Estimated by a model fitted to DFT

With estimated HSE06, we obtain for the Sr_Ga-C_i complex in cubic GaAs a binding energy when E_F lies at the valence band's top of 1.03 eV.
Calculations on a nearest-neighbor pair of La at a Be site and a Ge_Be substitution in wurtzite BeO with ML-predicted HSE06 yield a binding energy (positive if they attract) (Fermi level at the valence band's top) of -1.52 eV.
With surrogate HSE06, we obtain for an Y atom occupying a Zn site beside an Y_Zn substitution in InGaZnO4 (P2/m) (an ordered alloy) a pair binding energy at total charge +2 of -0.22 eV.
With ML-HSE06, we obtain for the W_Zr-Fe_i pair in monoclinic ZrO2 an equilibrium binding energy at the host's own trapped hole's level of -0.98 eV.
Calculations on P on O's site next to interstitial H in monoclinic HfO2 with estimated HSE06 yield a binding energy (positive if they attract) (P_O(+3) + H_i(+1) → P_O–H_i(+4)) of -0.05 eV.
With estimated HSE06, we obtain for beryllium in place of one tungsten atom next to rhenium substituting for tungsten in 2H-WSe2 a neutral-state association energy of 1.37 eV.
With ML-estimated HSE06, we obtain for the O_Si-Zn_Si pair in silicon a binding energy (positive if they attract) (O_Si(0) + Zn_Si(-1) → O_Si–Zn_Si(-1)) of 2.27 eV.
Calculations on chromium substituting for carbon paired with a V_C vacancy in 4H-SiC with ML-predicted HSE06 yield a binding energy for E_F pinned at the conduction band's bottom of 2.15 eV.